Neural-network predictions for real and hypothetical materials (not first-principles results).

[ML-r2SCAN+rVV10 shifted to the HSE06 gap] RbCrP₂SeS₆ [C2]: absorption coefficient at 589 nm from direct transitions = 0.0 per μm
[ML-r2SCAN shifted to the HSE06 gap] Cs₂Mg₃Al₂BiF₁₇ [Imma]: absorption coefficient at 589 nm from direct transitions = 0.0 per μm
[ML-r2SCAN+rVV10 shifted to the HSE06 gap] K2InS3 [Pm]: absorption coefficient at 589 nm from direct transitions = 0.0 per μm
[ML-r2SCAN+U shifted to the HSE06 gap] Ca4Rb4O11 [P1]: absorption coefficient at 589 nm from direct transitions = 0.0 per μm
[ML-r2SCAN+rVV10 shifted to the HSE06 gap] KTlSnSe₅ [I4/mcm]: absorption coefficient at 589 nm from direct transitions = 6.8 per μm
[ML-r2SCAN shifted to the HSE06 gap] Ti₂PdPtSn₂ [Pm]: absorption coefficient at 589 nm from direct transitions = 52.1 per μm
[ML-r2SCAN shifted to the HSE06 gap] Al9C2O16(BO3) [Cm]: absorption coefficient at 589 nm from direct transitions = 0.0 per μm
[ML-r2SCAN+rVV10 shifted to the HSE06 gap] Sr₂HPtBr₄F₃ [Pmm2]: absorption coefficient at 589 nm from direct transitions = 0.0 per μm
[ML-r2SCAN shifted to the HSE06 gap] Cs₂BaF₅ [C2/c]: absorption coefficient at 589 nm from direct transitions = 0.0 per μm
[ML-r2SCAN shifted to the HSE06 gap] Cs₃TlCr₂O₈ [P3̄m1]: absorption coefficient at 589 nm from direct transitions = 0.0 per μm
[ML-r2SCAN+rVV10 shifted to the HSE06 gap] C13H15ClF4N2 [Cc]: absorption coefficient at 589 nm from direct transitions = 0.0 per μm
[ML-r2SCAN shifted to the HSE06 gap] Ca₂As₆O₁₁ [P1̄]: absorption coefficient at 589 nm from direct transitions = 0.0 per μm
[ML-r2SCAN+U shifted to the HSE06 gap] Rb₂MnTeO₆ [P3̄m1]: absorption coefficient at 589 nm from direct transitions = 0.0 per μm
[ML-r2SCAN+rVV10 shifted to the HSE06 gap] CsPaOBr4 [C2/m]: absorption coefficient at 589 nm from direct transitions = 0.0 per μm
[ML-r2SCAN+rVV10 shifted to the HSE06 gap] Ca₂MgO₂Br₂ [I4/mmm]: absorption coefficient at 589 nm from direct transitions = 0.0 per μm
[ML-r2SCAN+rVV10 shifted to the HSE06 gap] FrF [Fm3̄m]: absorption coefficient at 589 nm from direct transitions = 0.0 per μm